Output of a DFT surrogate for known or invented materials (not first-principles results):

At the ML-r2SCAN with HSE06 band edges level, AlSb (001) covered by NbO (remark: this method failed a lab check) shows an n-type SBH of 1.2 eV.
According to ML-r2SCAN with HSE06 band edges, ZnTe (001) covered by MgEr (remark: this method failed a lab check; 4f levels left out) has an n-type SBH of 0.8 eV.
At the ML-r2SCAN with HSE06 band edges level, GaN (000-1) covered by LaZn4 (remark: this method failed a lab check) shows an n-type SBH of 1.2 eV.
According to ML-r2SCAN with HSE06 band edges, AlN (000-1) covered by Er2Pt (remark: this method failed a lab check; 4f levels left out) has an n-type SBH of 2.0 eV.
At the ML-r2SCAN with HSE06 band edges level, BP (110) covered by V2AlC (remark: this method failed a lab check) shows an n-type SBH of 1.2 eV.
At the ML-r2SCAN with HSE06 band edges level, BePd on 6H-SiC(000-1) (remark: this method failed a lab check) shows an n-type SBH of 1.1 eV.
At the ML-r2SCAN with HSE06 band edges level, Ge (111) covered by RuAl (remark: this method failed a lab check) shows an n-type SBH of 0.7 eV.
At the ML-r2SCAN with HSE06 band edges level, HfRh3 on ZnO(0001) (remark: this method failed a lab check) shows an n-type SBH of -0.6 eV.
According to ML-r2SCAN with HSE06 band edges, Si (111) covered by Er5Si3, with interfacial Sc (remark: this method failed a lab check; 4f levels left out) has an n-type SBH of 0.2 eV.
At the ML-r2SCAN with HSE06 band edges level, Si (110) covered by IrTe2 (remark: this method failed a lab check) shows an n-type SBH of 0.6 eV.
According to ML-r2SCAN with HSE06 band edges, GaN (10-10) covered by TaNi3 (remark: this method failed a lab check) has an n-type SBH of 0.9 eV.
At the ML-r2SCAN with HSE06 band edges level, MoIr3 on GaN(0001) (remark: this method failed a lab check) shows an n-type SBH of 1.7 eV.
At the ML-r2SCAN with HSE06 band edges level, GaAs (110) covered by VSn2 (remark: this method failed a lab check) shows an n-type SBH of 0.8 eV.
According to ML-r2SCAN with HSE06 band edges, Ge (110) covered by WC (remark: this method failed a lab check) has an n-type SBH of 0.5 eV.
According to ML-r2SCAN with HSE06 band edges, Ta3Au on GaN(000-1) (remark: this method failed a lab check) has an n-type SBH of 1.0 eV.
According to ML-r2SCAN with HSE06 band edges, TaRh3 on SiGe(110) (remark: this method failed a lab check) has an n-type SBH of 0.8 eV.